Surrogate-model predictions

A vanadium interstitial defect adjacent to scandium at the gallium position in α-gallium nitride was studied in ML-hybrid DFT (HSE06) (remark: shallow levels aren't counted), where its transition level above valence band (+2/+1) equals 2.08 eV. The zirconium self-interstitial adjacent to tantalum at the zirconium position in monoclinic zirconia [P2$_1$/c, No. 14] was studied in estimated hybrid DFT (HSE06) (remark: shallow levels aren't counted), where its transition level above valence band (0/-1) equals 4.83 eV. Within ML-predicted hybrid DFT (HSE06), Te on O's site next to a vacancy of Ga in β-Ga2O3 [C2/m] (remark: shallow levels aren't counted) is found to have a transition level above valence band (+5/+3) of 1.08 eV. Within ML-predicted hybrid DFT (HSE06), Li on Si's site next to Nb on Si's site in alpha-quartz SiO2 [P3221] (remark: shallow levels aren't counted) is found to have a transition level above valence band (+2/+1) of 0.41 eV.